Estimated by a model fitted to DFT

Q: What does ML-estimated r2SCAN+rVV10 give for Rh2P (100)/SrP (10-10) (remark: this method failed a lab check: work of separation)?
A: The work of separation is 3.1 J/m².

Task: estimate the ML-estimated r2SCAN+rVV10 result for KAgO (110)/Ge2As2Te5 (0001).
Answer: work of separation 0.4 J/m²

Task: estimate the ML-estimated r2SCAN+rVV10 result for Pm-3m YPt3(100) on P-3m1 CaCd2Sb2(0001) (remark: this method failed a lab check: work of separation).
Answer: work of separation 2.3 J/m²

Q: What does ML-estimated r2SCAN+rVV10 give for Imm2 Cu2GeTe3(101) on Pm-3n Nb3Te(111)?
A: The work of separation is 3.1 J/m².

Q: What does ML-estimated r2SCAN+rVV10 give for ThNi2 (0001)/tetragonal ZrO2 (100) (remark: this method failed a lab check: work of separation)?
A: The work of separation is 1.7 J/m².

Q: What does ML-estimated r2SCAN+rVV10 give for P4/mmm Sr2Nb5O9(001) on Fm-3m Rb2Se(111) (remark: this method failed a lab check: work of separation)?
A: The work of separation is 0.4 J/m².

Task: estimate the ML-estimated r2SCAN+rVV10 result for ZrTe (11-20)/hexagonal NbN (10-10).
Answer: work of separation 1.6 J/m²

Q: What does ML-estimated r2SCAN+rVV10 give for NdHg (100)/IrGe4 (10-10)?
A: The work of separation is 2.9 J/m².